Output of a DFT surrogate for real and hypothetical materials

With ML-r2SCAN+rVV10 with HSE06 band edges, we obtain for Fm-3m TiN(100) on Cc Ga2Se3(010) (remark: this method failed a lab check) a barrier height Φ<sub>Bn</sub> of 0.79 eV.
Calculations on the H<sub>i</sub> defect in Ga<sub>2</sub>Si<sub>2</sub>O<sub>7</sub> (space group P1) (in the growth regime where the defect forms most readily) with ML-r2SCAN with HSE06 band edges (remark: further charges may be stable) yield a defect formation energy at mid-gap of 0.42 eV.
With ML-r2SCAN, quasi-harmonic to first order, we obtain for Y<sub>36</sub>In<sub>5</sub>Ag<sub>29</sub>Au<sub>7</sub> (space group C222<sub>1</sub>) a direction-averaged linear expansion coefficient α<sub>L</sub>(300 K) computed with the r2SCAN functional of 12.9 ppm/K.
Calculations on glassy Zr<sub>15.9</sub>Si<sub>15.5</sub>Y<sub>2.4</sub>O<sub>66.3</sub> with ML-r2SCAN+rVV10 (remark: a learned potential made the glass) yield a gravimetric density of 3.95 g/cm^3.